A fitted model's guesses (not calculations):

1. Fm-3m Pb(100) on Fd-3m La2Zr2O7(110): ML-r2SCAN+rVV10 with HSE06 band edges (remark: this method failed a lab check) electron barrier 1.8 eV
2. glassy La–Te–O (21 at.% La, 15.8 at.% Te and 63.2 at.% O): ML-r²SCAN (remark: a learned potential made the glass) static dielectric constant 19
3. CuKSi<sub>10</sub>O<sub>21</sub> [P2/c, No. 13], (10-1)-oriented surface: an ML model of the study of adsorption in HSE06 (starting from r2SCAN's structures) adsorption energy of H2O by HSE06 -1.2 eV
4. glassy Si–Ba–Al–O (15.7 at.% Si, 12.6 at.% Ba, 11 at.% Al and 60.6 at.% O): ML-r2SCAN+rVV10 (remark: a learned potential made the glass) Young's modulus 60 GPa